Approximate values from a learned model for real and hypothetical materials.

We ran ML-DFT-r2SCAN on SrLuSi$_2$ (space group Pmma, no. 51) and found that its K$_0$ is 65 GPa.
When Sn19Ge2P36 (space group P-3m1) is calculated with ML-DFT-r2SCAN, the K$_0$ is 47 GPa.